crystal & space group & functional & lowest-energy plasmon [eV] \\
\hline
Sn4RhNiLa2 & Amm2 & ML-r²SCAN & 13.2 \\
IrRhSr2 & P4/mmm & ML-r²SCAN & 8.9 \\